All values below are estimates from a machine-learned model of what the named method would give, not calculations or measurements. Some random noise has been added.

[ML-DFT (r2SCAN)] The bulk-to-interface segregation energy for the Tm/SiGe(110) heterointerface hosting an interstitial molybdenum atom (remark: an idealized interface) is -2.6 eV.
Based on ML-DFT (r2SCAN), the best-site segregation energy for the CuS2/Si(110) interface with the carbon-on-Si substitution (remark: an idealized interface) is estimated at -0.5 eV.
The interface segregation energy (referenced to the dopant inside the semiconductor, negative if the best interface site attracts it) that ML-DFT (r2SCAN) assigns to an interstitial sodium atom placed at the EuSi2 (ThSi2 type)-on-Si(001) interface (remark: an idealized interface) is about -1.7 eV.
ML-r²SCAN+rVV10 predicts the impurity-modified work of separation for Rh(111) on BeAl2O4(100) with chlorine at a coverage of 1/3 ML trapped beneath the film (remark: this method failed a lab check: a work of adhesion's change between two substrates) to be 0.6 J/m^2.
ML-DFT (r2SCAN) | the EuSi2/Si(110) interface with an extra nitrogen atom between lattice sites (remark: an idealized interface) | segregation energy (final minus initial energy as the dopant leaves the semiconductor interior for the best interface site) | -2.95 eV
The segregation energy per dopant atom obtained with ML-DFT (r2SCAN) for an extra tungsten atom between lattice sites in the interfacial region of Ni3Sb/Si(111) (remark: an idealized interface) is -2.6 eV.
Going by ML-hybrid DFT (HSE06), the binding energy of the complex (neutral defects, positive if bound) for the complex formed by a Sc-on-Zn substitution and a S-on-Te substitution in zinc-blende ZnTe should be 0.8 eV.
Method: ML-hybrid DFT (HSE06); property: pairing energy (neutral pair from neutral constituents, energy cost of separating the pair); structure: substitutional Nb on the Hf site paired with substitutional Se on the O site in zircon-type hafnium silicate; value: 0.1 eV.
